According to ML-r²SCAN with HSE06 band edges, AuPb₂ deposited on β-Ga₂O₃ (100) (remark: this method failed a lab check) has an electron barrier of 0.35 eV.
According to ML-r²SCAN with HSE06 band edges, W on β-Ga2O3(100) (remark: this method failed a lab check) has an electron barrier of 0.34 eV.
At the ML-r²SCAN with HSE06 band edges level, Sc₃In deposited on AlAs (110) (remark: this method failed a lab check) shows an electron barrier of 0.52 eV.
According to ML-r²SCAN with HSE06 band edges, Rh₂Sb deposited on β-Ga₂O₃ (001) (remark: this method failed a lab check) has an electron barrier of 1.13 eV.
According to ML-r²SCAN with HSE06 band edges, Ca on ZnO(000-1) (remark: this method failed a lab check) has an electron barrier of -0.17 eV.
According to ML-r²SCAN with HSE06 band edges, Cu2Sb on InAlP2(110) (remark: this method failed a lab check) has an electron barrier of 1.20 eV.
According to ML-r²SCAN with HSE06 band edges, Mg2La on diamond(111) (remark: this method failed a lab check) has an electron barrier of 4.11 eV.
At the ML-r²SCAN with HSE06 band edges level, Be₅Au deposited on AlSb (110) (remark: this method failed a lab check) shows an electron barrier of 0.87 eV.
At the ML-r²SCAN with HSE06 band edges level, Ru₂B₃ deposited on 3C-SiC (001) (remark: this method failed a lab check) shows an electron barrier of 0.59 eV.
At the ML-r²SCAN with HSE06 band edges level, Nb₃Ir deposited on AlGaN₂ (0001̄) (remark: this method failed a lab check) shows an electron barrier of 1.80 eV.
According to ML-r²SCAN with HSE06 band edges, MoPt2Si3 on diamond(001) (remark: this method failed a lab check) has an electron barrier of 4.62 eV.
According to ML-r²SCAN with HSE06 band edges, Pd₃Sn deposited on β-Ga₂O₃ (001) (remark: this method failed a lab check) has an electron barrier of 1.19 eV.
At the ML-r²SCAN with HSE06 band edges level, Ta₃B₄ deposited on ZnO (0001) (remark: this method failed a lab check) shows an electron barrier of -0.56 eV.
According to ML-r²SCAN with HSE06 band edges, CuAl on SiGe(001) (remark: this method failed a lab check) has an electron barrier of 0.67 eV.
According to ML-r²SCAN with HSE06 band edges, Y₃Au₂ deposited on Si (001), with W segregation (remark: this method failed a lab check) has an electron barrier of 0.18 eV.
At the ML-r²SCAN with HSE06 band edges level, V₂Ga₅ deposited on GaN (0001) (remark: this method failed a lab check) shows an electron barrier of 1.34 eV.